Predictions of a model fitted to DFT for materials that may not exist.

CrBe19O20 [P-3m1], at 300 K by ML-r2SCAN+U -> heat capacity weighted anharmonic linewidth percent of frequency 0.53
(10-12)-oriented W2NaCs3O8 surface [P-3m1] by ML-r2SCAN -> filled surface states above valence top 0.332 eV